Estimates for ideal, clean interfaces

Q: What does surrogate r2SCAN+rVV10 give for Mo(100)/Sn(110)?
A: The work of interfacial separation is 3.79 J m-2.

Q: What does surrogate r2SCAN+rVV10 give for Tl(0001) on Mo2B(101) (CuAl2 structure) (remark: this method has passed no lab check, and failed one on pairs that react)?
A: The work of separation (WoS) is 1.99 J m-2.